Machine-learning estimates for possibly hypothetical materials (not simulated directly).

Calculations on MnCr3(NbO4)4 (Pm) with ML-r2SCAN+U yield a me* of 4.0 m0.